ML-r²SCAN gives orthorhombic As₄Pd₄SrY₂ (space group Pmmm, #47) a N(EF) of 0.240 per eV per atom.
ML-r²SCAN gives tetragonal CuPd₁₂Sc₃ (space group P4/mmm, #123) a N(EF) of 0.79 per eV per atom.